- InP [P63mc, no. 186], P_In + In_P antisite pair, charge: 0: ML-r²SCAN+rVV10 energy cost of swapping two nearby atoms 3.5 eV
- Y5Bi3 [Pnma, no. 62], Bi_Y + Y_Bi antisite pair, charge: 0: ML-r2SCAN energy cost of swapping two nearby atoms 3.5 eV
- ScY2Zn3 [P4/mmm, no. 123], Sc_Y + Y_Sc antisite pair, charge: 0: ML-r2SCAN energy cost of swapping two nearby atoms 0.1 eV
- V2NiRh5 [I4/mmm], Ni and Rh on each other's sites, charge: 0: ML-r2SCAN energy cost of swapping two nearby atoms -0.1 eV
- SrPd [Cmcm, no. 63], Sr_Pd + Pd_Sr antisite pair, charge: 0: ML-r2SCAN energy cost of swapping two nearby atoms 4.0 eV
- La2MnSb4 [P-4m2, no. 115], Sb_La + La_Sb antisite pair, charge: 0: ML-r2SCAN energy cost of swapping two nearby atoms 3.1 eV
- SbPS4 [C2, no. 5], P_Sb + Sb_P antisite pair, charge: 0: ML-r2SCAN energy cost of swapping two nearby atoms 1.5 eV
- VMo4GeB2 [I4/mcm], V and Ge on each other's sites, charge: 0: ML-r2SCAN energy cost of swapping two nearby atoms 1.4 eV
- Sc2NS [P63/mmc, no. 194], Sc_N + N_Sc antisite pair, charge: 0: ML-r2SCAN energy cost of swapping two nearby atoms 10.1 eV
- Au2InGa [P21/m, no. 11], Au_In + In_Au antisite pair, charge: 0: ML-r2SCAN energy cost of swapping two nearby atoms 0.6 eV
- Sc4Pt3Mg [R-3m, no. 166], Mg_Pt + Pt_Mg antisite pair, charge: 0: ML-r2SCAN energy cost of swapping two nearby atoms 1.0 eV
- SrCu2P4 [Fddd], Sr and Cu on each other's sites, charge: 0: ML-r2SCAN energy cost of swapping two nearby atoms 3.7 eV
- Ba2OsNaP2 [P-6m2, no. 187], Na_Os + Os_Na antisite pair, charge: 0: ML-r2SCAN energy cost of swapping two nearby atoms 1.5 eV
- BaSiSe3 [Pnma, no. 62], Ba_Si + Si_Ba antisite pair, charge: 0: ML-r²SCAN+rVV10 energy cost of swapping two nearby atoms 4.1 eV
- In3AlO6 [R-3, no. 148], Al_In + In_Al antisite pair, charge: 0: ML-r2SCAN energy cost of swapping two nearby atoms 1.1 eV
- Ti4SiC2 [Cmcm, no. 63], Si_Ti + Ti_Si antisite pair, charge: 0: ML-r2SCAN energy cost of swapping two nearby atoms 4.4 eV
- Zn2SiO4 phase II, Si_Zn + Zn_Si antisite pair, charge: 0: ML-r2SCAN energy cost of swapping two nearby atoms 3.3 eV
- β-SiB3, Si_B + B_Si antisite pair, charge: 0: ML-r2SCAN energy cost of swapping two nearby atoms 2.1 eV
- MnIrGa [P63/mmc], Ir and Mn on each other's sites, charge: 0: ML-r2SCAN energy cost of swapping two nearby atoms 1.0 eV
- Zr2ZnN [P63/mmc, no. 194], Zr_Zn + Zn_Zr antisite pair, charge: 0: ML-r2SCAN energy cost of swapping two nearby atoms 2.9 eV
- Ga6Ge5 [R-3c, no. 167], Ga_Ge + Ge_Ga antisite pair, charge: 0: ML-r2SCAN energy cost of swapping two nearby atoms 0.4 eV
- Sr2NiSO6 [I4/m, no. 87], S_Ni + Ni_S antisite pair, charge: 0: ML-r²SCAN+U energy cost of swapping two nearby atoms 5.1 eV
- BaScNbO6 [P-31c, no. 163], Sc_Nb + Nb_Sc antisite pair, charge: 0: ML-r2SCAN energy cost of swapping two nearby atoms -0.1 eV
- CaThN2 [R-3m, no. 166], Th_N + N_Th antisite pair, charge: 0: ML-r2SCAN energy cost of swapping two nearby atoms 10.1 eV
- Fe2Bi3 [R-3c, no. 167], Bi_Fe + Fe_Bi antisite pair, charge: 0: ML-r2SCAN energy cost of swapping two nearby atoms 2.2 eV
- CoRh4Ir4 [I4/mmm], Co and Ir on each other's sites, charge: 0: ML-r2SCAN energy cost of swapping two nearby atoms -0.2 eV
- Y2PTe [R-3m, no. 166], Y_Te + Te_Y antisite pair, charge: 0: ML-r²SCAN+rVV10 energy cost of swapping two nearby atoms 7.4 eV
- InAl2P3 [Cc, no. 9], Al_In + In_Al antisite pair, charge: 0: ML-r2SCAN energy cost of swapping two nearby atoms 0.0 eV
- Cu2ZnRh [Fm-3m, no. 225], Cu_Rh + Rh_Cu antisite pair, charge: 0: ML-r2SCAN energy cost of swapping two nearby atoms 0.0 eV
- BaBiO3 [C2/m, no. 12], Ba_Bi + Bi_Ba antisite pair, charge: 0: ML-r2SCAN energy cost of swapping two nearby atoms 1.8 eV
- Mn3ReNi3IrC2 [R3m], C and Re on each other's sites, charge: 0: ML-r2SCAN energy cost of swapping two nearby atoms 3.8 eV
- Fe3Zn4 [C2/m], Fe and Zn on each other's sites, charge: 0: ML-r2SCAN energy cost of swapping two nearby atoms 0.1 eV